Surrogate-model predictions

Formula & Theory & Remark & Interfacial work of separation [J m⁻²] \\
\hline
ZrC(100) [Fm-3m]/CdS(110) [F-43m] junction & ML-estimated r2SCAN+rVV10 & this method failed a lab check: work of separation & 0.8 \\
P6/mmm ZrB2(0001) on P21/c Co2Al9(101) & ML-estimated r2SCAN+rVV10 & - & 4.2 \\
Mo3Si(110) [Pm-3n]/Na(100) [Im-3m] junction & ML-estimated r2SCAN+rVV10 & - & 1.6 \\
I4/m Zr5Te4(100) on F-43m AlP(110) & ML-estimated r2SCAN+rVV10 & this method failed a lab check: work of separation & 1 \\
GeO2(100) [P4_2/mnm]/KNdTe2(10-11) [R-3m] junction & ML-estimated r2SCAN+rVV10 & - & 0.6 \\
R-3c NdAlO3(01-12) on Pnna GeAsSe(001) & ML-estimated r2SCAN+rVV10 & - & 0.6 \\
LaMg(111) [Pm-3m]/MgPSe3(0001) [R-3] junction & ML-estimated r2SCAN+rVV10 & this method failed a lab check: work of separation & 2.3 \\
C2/m Nb2Se(100) on Fm-3m HfC(100) & ML-estimated r2SCAN+rVV10 & - & 2.1 \\
Im-3m Cr(110) on P4/nmm TaMoN(001) & ML-estimated r2SCAN+rVV10 & - & 2.8 \\
AgMg(110) on B-ended MgB2(0001) (aluminium diboride structure) & ML-estimated r2SCAN+rVV10 & this method has passed no lab check, and failed one on pairs that react & 3.3 \\
Ru(0001) [P6_3/mmc]/Tm(10-11) [P6_3/mmc] junction & ML-estimated r2SCAN+rVV10 & - & 4.2 \\
CoGe2(110) [Cmce]/Cs2HgO2(110) [I4/mmm] junction & ML-estimated r2SCAN+rVV10 & this method failed a lab check: work of separation & 1 \\